monoclinic Cs₂ZrW₃O₁₂ [No. 5]; ML-r2SCAN shifted to the HSE06 gap; ν_d 24
orthorhombic Zn₁₆Ni₁₃H₆Au₂ [No. 71]; ML-r2SCAN; cohesive energy of the solid 2.9 eV per atom
rhombohedral Zr₂CoAl₃ [No. 166]; ML-r2SCAN; L* (CIELAB colour) 77
Sr3MgNbGaMo2 [P-62m]; ML-r2SCAN; mass per unit volume 4.9 g/cm3